| compound | symmetry | case | functional | remark | result |
|---|---|---|---|---|---|
| Ba$_3$BiO$_9$Zr$_2$ | #164 | - | ML-DFT (r2SCAN) | - | predicted E$_g$ 0.00 eV |
| film of YP (100) on ZnTe (110), fit 2 | - | - | ML-r2SCAN+rVV10 | this method failed a lab check | work of separation per unit area 0.46 J/m² |
| Al$_6$KNa$_3$Rb$_2$Te$_{12}$ | #36 | - | ML-DFT (r2SCAN) | - | lattice contribution to the thermal conductivity at 300 K (directional average, single isotope per element, r2SCAN + BTE) 0.35 W/mK |
| SrZr$_{0.25}$Sn$_{0.75}$O$_3$/SrHfO$_3$ heterojunction, pseudomorphic on CaGeTe$_3$(001) | - | - | an ML model of a dielectric-dependent hybrid with spin–orbit coupling | this method failed a lab check | conduction-band edge of SrHfO$_3$ above that of SrZr$_{0.25}$Sn$_{0.75}$O$_3$ 0.99 eV |
| bilayer CuC$_3$NH$_4$I | - | - | ML-r2SCAN+rVV10 | this method failed a lab check | separation energy per unit area 0.224 J/m² |
| Zr in Ag at 650 K | - | - | ML-DFT (r2SCAN) | - | segregation free energy at grain boundaries (ΔF$_{seg}$) -0.14 eV |
| La$_5$Pt$_3$Ru$_2$ | #221 | (100) facet | ML-r2SCAN+rVV10 | - | E$_{surf}$ 1.16 J/m² |
| crystalline Cr$_3$Ta deposited on a-ZrO$_2$, with 4.5 O/nm² at the interface | - | - | ML-DFT (r2SCAN) | a learned potential made the glass | work of separation with slabs frozen at the interface geometry 3.29 J/m² |
| a-SiO$_2$/aluminum oxide/a-HfO$_2$ heterostructure with an interlayer cation sheet density of 3.6×10¹⁴ cm⁻² | - | - | ML-DFT (r2SCAN) | a learned potential made the glass; this method failed a lab check; the HfO2 is largely crystalline | threshold voltage shift 0.200 V |
| BKNaP$_2$Rb | #12 | germanium at the phosphorus position (GeP), in the growth that favours it most | ML-r2SCAN+rVV10 with HSE06 band edges | further charges may be stable | ΔH$_f$ (E$_F$ = E$_{VBM}$ + E$_g$/2) 1.43 eV |
| C$_2$GaNSi$_2$ | #36 | interstitial hydrogen atom (H$_{i}$) | an ML model of the study of a defect (r2SCAN+rVV10, against HSE06's band edges) | further charges may be stable | mid-gap defect formation energy in the most favourable chemical-potential limit 2.38 eV |
| B$_2$BeO$_4$ | #14 | (011) facet | ML-DFT (r2SCAN) | - | E$_{vac}$ − E$_{VBM}$ 7.82 eV |
| CaRu6Cu | P4/mmm | - | ML-DFT (r2SCAN) | - | heat of formation 0.17 eV per atom |
| F$_6$MgRb | #148 | V$_{F}$ migration, ion charge: -1, path: the easiest | ML-r2SCAN on a learned potential's paths | - | activation energy for migration 0.52 eV |
| amorphous Ge78Sc22 oxide | - | - | ML-DFT (r2SCAN) | a learned potential made the glass | energy of formation (E$_{form}$) -2.36 eV per atom |
| F$_{48}$Li$_8$MnPb$_7$Tl$_8$ | #149 | - | ML-PBE0 | - | predicted E$_g$ 3.84 eV |